Crystal	Space group	Method	Bulk modulus [GPa]
Dy₂P₂In	No. 127	ML-r²SCAN	80